Task: estimate the ML-r2SCAN result for amorphous SiO₂/HfO₂ with a mixed-oxide dipole layer (75% Y, 25% In) (remark: a learned potential made the glass; this method failed a lab check; the HfO2 is largely crystalline).
Answer: gate threshold voltage shift -0.330 V

Q: What does ML-r2SCAN give for In₅CaO₈ [#90]?
A: The modulus of rigidity is 41.6 GPa.

Task: estimate the ML-r2SCAN result for the (10-10) surface of La7Pt3 [P63mc].
Answer: specific surface energy 0.82 J m-2

Task: estimate the ML-r²SCAN+rVV10, quasi-harmonic to first order result for Y₂CsAsS₂ [#164].
Answer: mean linear thermal expansion coefficient at 300 K from r2SCAN 13.1 ppm/°C

Task: estimate the ML-r²SCAN+rVV10 result for amorphous Ge₂₁Te₂₆Se₅₃ (remark: a learned potential made the glass).
Answer: energy of formation ΔEf -0.08 eV per atom

Task: estimate the ML-r2SCAN result for HgCu₂SiSe₂S₂ [#5].
Answer: average electron effective mass 0.133 m_0

Q: What does ML-r2SCAN give for WIr₃ on a CdTe (001) substrate?
A: The interfacial energy is 1.59 J m-2.

Task: estimate the ML-r²SCAN+rVV10 result for GaGeAs [#156].
Answer: average electron effective mass 0.090 m_0

Task: estimate the ML-r²SCAN+rVV10 with HSE06 band edges result for the interface between Re (0001) and Y₂Si₂O₇ (111).
Answer: ΦBn 2.35 eV

Q: What does ML-r²SCAN with HSE06 band edges give for BePd on Ge(111) (remark: this method failed a lab check)?
A: The ΦBn is 0.64 eV.

Q: What does ML-r²SCAN+rVV10 give for ZnHgSiS₄ [#82]?
A: The mean κ_lat at 300 K with no phonon–isotope scattering (r2SCAN phonon BTE) is 2.40 W/(m·K).

Q: What does ML-r2SCAN give for NaGaPb2O4 [I222]?
A: The average electron effective mass is 0.67 m_0.

Q: What does ML-HSE06 with spin–orbit coupling give for In0.25Al0.125Ga0.625N/In0.3125Al0.6875N on ZnO(10−10) (remark: this method failed a lab check)?
A: The valence band lineup (In₀.₂₅Al₀.₁₂₅Ga₀.₆₂₅N measured from In₀.₃₁₂₅Al₀.₆₈₇₅N) is 0.16 eV.

Task: estimate the ML-r²SCAN+D3 result for amorphous Si9Ga4S67Te20 (remark: a learned potential made the glass).
Answer: per-atom formation energy -0.16 eV per atom

Task: estimate the ML-r2SCAN result for ErBi on InP(110).
Answer: interfacial energy -0.26 J m-2

Q: What does ML-r2SCAN give for Mn3CoOs2As3 [Amm2]?
A: The plasma energy is 2.53 eV.